{"compound": "Mg₁₄Ti₁₃O₃₉H₄", "space_group": "Pm", "system": "neutral Ti vacancy (V_Ti), Ti-rich limit", "method": "ML-r²SCAN+U", "defect formation enthalpy ΔH_f [eV]": 1.76}
{"compound": "SnSiWOx glass (Sn:Si:W = 71:16:13)", "method": "ML-DFT-r2SCAN", "remark": "a learned potential made the glass", "static dielectric constant ε_0": 12.4}